Within ML-r²SCAN on a learned potential's paths, Nb hopping between interstitial positions in Nb3Mo (space group P63mc) (path: the easiest) is found to have a migration barrier of 0.1 eV. Within ML-r²SCAN on a learned potential's paths, In migration by the vacancy mechanism in In3Pt (space group Pm-3m) (path: the easiest) is found to have a migration barrier of 0.4 eV. O vacancy diffusion in SrRuO5 (space group P-1) (ion charge: -2, path: the easiest) was studied in ML-r²SCAN+U on a learned potential's paths, where its migration barrier equals 0.8 eV. Within ML-r²SCAN+rVV10 on a learned potential's paths, Cs hopping between interstitial positions in Cs3Cd2GeCl9 (space group P-3m1) (ion charge: 1, path: the easiest) is found to have a migration barrier of 0.4 eV.